Predictions of a model fitted to DFT for real and hypothetical materials (not simulated directly).

When a Ge$_{i}$ center in cadmium germanium arsenide (CdGeAs$_{2}$) in #122 is calculated with ML-HSE06 (remark: further charges may be stable), the (0/+) donor level above the valence band is 0.51 eV.
We ran ML-DD-RSH-CAM on an Al$_{Ti}$ center in TiSn$_{3}$O$_{8}$ in #71 (remark: further charges may be stable) and found that its (0/+) donor level above the valence band is 1.03 eV.
When a V$_{S}$ center in CsAgS in #139 is calculated with ML-DD-RSH-CAM (remark: further charges may be stable), the (0/+) donor level above the valence band is 1.31 eV.
When Sn on In's site in CuInO2 in P63/mmc is calculated with ML-HSE06 (remark: further charges may be stable), the (0/+) donor level above the valence band is 1.59 eV.
When a Si$_{Ga}$ center in InGa$_{3}$P$_{4}$ in #215 is calculated with ML-r²SCAN with HSE06 band edges (remark: further charges may be stable), the (0/+) donor level above the valence band is 2.06 eV.
We ran ML-HSE06 on a Cr$_{Te}$ center in KNaTe in #62 (remark: further charges may be stable) and found that its (0/+) donor level above the valence band is 1.06 eV.
When Mn on Zn's site in Zn2SiO4 in I-42d is calculated with ML-r²SCAN with HSE06 band edges (remark: further charges may be stable), the (0/+) donor level above the valence band is 1.76 eV.
When a Mg$_{Cu}$ center in Cu$_{2}$CdGeTeSe$_{3}$ in #8 is calculated with ML-r²SCAN+rVV10 with HSE06 band edges (remark: further charges may be stable), the (0/+) donor level above the valence band is 0.76 eV.
When a S$_{As}$ center in In$_{3}$AsS$_{6}$ in #2 is calculated with ML-HSE06 (remark: further charges may be stable), the (0/+) donor level above the valence band is 0.85 eV.
We ran ML-DD-RSH-CAM on a Ca$_{Au}$ center in Au$_{2}$(S$_{2}$O$_{5}$)(SO$_{3}$)$_{2}$ in #15 (remark: further charges may be stable) and found that its (0/+) donor level above the valence band is 1.98 eV.
We ran ML-HSE06 on a Se$_{P}$ center in MgNiFeO(PO$_{4}$)$_{2}$ in #62 (remark: further charges may be stable) and found that its (0/+) donor level above the valence band is 1.60 eV.
We ran ML-HSE06 on interstitial H in CdSe in F-43m (remark: further charges may be stable) and found that its (0/+) donor level above the valence band is 1.50 eV.
When As on Si's site in MgAl2SiN4 in I-42m is calculated with ML-r²SCAN with HSE06 band edges (remark: further charges may be stable), the (0/+) donor level above the valence band is 4.04 eV.
When V on Mg's site in MgS in F-43m is calculated with ML-r²SCAN with HSE06 band edges (remark: further charges may be stable), the (0/+) donor level above the valence band is 2.59 eV.
We ran ML-HSE06 on a Ni$_{Cu}$ center in kiddcreekite (Cu$_{6}$SnWS$_{8}$) (remark: further charges may be stable) and found that its (0/+) donor level above the valence band is 0.48 eV.
When a W$_{S}$ center in W$_{18}$Se$_{35}$S in #156 is calculated with ML-r²SCAN+rVV10 with HSE06 band edges (remark: further charges may be stable), the (0/+) donor level above the valence band is 0.42 eV.